Surrogate-model predictions for materials that may not exist (not simulated directly)

Compound  Symmetry  Functional  Elastic constant (C13) [GPa]
LiGe2  R-3m  ML-r2SCAN  22
MgBe4Zn15Ni6  I4/mmm  ML-r2SCAN  86
Mg3BeSe4  Pmn21  ML-r2SCAN+rVV10 and r2SCAN  38
SbAsTeS2  #160  ML-r2SCAN+rVV10  19
Cd6Rb2Te5S3  #9  ML-r2SCAN+rVV10  18
Au2Rb6Se  #71  ML-r2SCAN+rVV10  7
Ba3Sr6In16Sb4As18  P1  ML-r2SCAN+rVV10  27
NbZrMn2O8  #65  ML-r2SCAN+U  137
PuSeO4  #9  ML-r2SCAN  43
In6MgSr  #38  ML-r2SCAN  31
ScSb2C  #180  ML-r2SCAN  26
Y2CaOTe3  #44  ML-r2SCAN  28
Sn4FeGa4Zr2Y4  #194  ML-r2SCAN  44
V2TaSc2  #127  ML-r2SCAN  65
Ir6NbBi  #123  ML-r2SCAN  188
Mo3Ir24W  P4/mmm  ML-r2SCAN  224
Co2In2Si  #65  ML-r2SCAN  70
NbIn2F8  #2  ML-r2SCAN+rVV10  23
SnCaLa2O6  #14  ML-r2SCAN  95
copper(II) thiocyanate  #2  ML-r2SCAN+rVV10  13
CuSe2FeO6  Pnnm  ML-r2SCAN+U  43
Sr2Zn4GaSi3  P-4m2  ML-r2SCAN  41
RuCdNd2O6  #14  ML-r2SCAN  122
Pb5HgLi2  #63  ML-r2SCAN  29
Rh16CoY2  #160  ML-r2SCAN  133
SrSc4Ni5  P-3m1  ML-r2SCAN  48
SnRhLa  #129  ML-r2SCAN  61
Y3Hf3Mg18PW  Cmmm  ML-r2SCAN  37
WVTa  #42  ML-r2SCAN  181
LaTiSi3  P63/mmc  ML-r2SCAN  51
Au2Mn2Ba  #139  ML-r2SCAN  48
Rb2Ag2GeO4  P-1  ML-r2SCAN  26